Within ML-DFT-r2SCAN, La3ZrO (Pm-3m) is found to have an energy of formation of -1.16 eV per atom.

Sr4SbAsN (Cmcm) was studied in ML-r²SCAN+rVV10, where its energy of formation equals -1.11 eV per atom.